ML-r2SCAN gives orthorhombic InLi3Rb2O4 [Pnnm] an effective mass of holes of 4.7 m₀.